Estimated by a model fitted to DFT

With ML-predicted r2SCAN+rVV10, we obtain for bcc Ta(110) on top of cubic PbSe(111) (remark: this method failed a lab check: work of separation) an ideal work of separation (W_sep) of 2.5 J/m².
Calculations on AuCu3-type TmIn3(100) on top of rock-salt TbTe(100) with ML-predicted r2SCAN+rVV10 yield an ideal work of separation (W_sep) of 1.5 J/m².
Calculations on α-Ga(111) on top of tetragonal Sr2Nb5O9(001) with ML-predicted r2SCAN+rVV10 yield an ideal work of separation (W_sep) of 1.1 J/m².
With ML-predicted r2SCAN+rVV10, we obtain for cubic RuAl(110) on top of cubic PbSe(110) (remark: this method failed a lab check: work of separation) an ideal work of separation (W_sep) of 2 J/m².
With ML-predicted r2SCAN+rVV10, we obtain for trigonal PtSe2(0001) on top of cubic FeNi3(111) an ideal work of separation (W_sep) of 1.8 J/m².
Calculations on orthorhombic TlI(001) on top of orthorhombic AlInN2(110) [wurtzite (10-10)] with ML-predicted r2SCAN+rVV10 yield an ideal work of separation (W_sep) of 0.9 J/m².
With ML-predicted r2SCAN+rVV10, we obtain for Pnma LaYO3(100) on R-3c RhF3(10-14) an ideal work of separation (W_sep) of 2.8 J/m².
Calculations on trigonal SiO2(10-10) on top of Ruddlesden-Popper Ca3Ti2O7(110) with ML-predicted r2SCAN+rVV10 yield an ideal work of separation (W_sep) of 2.1 J/m².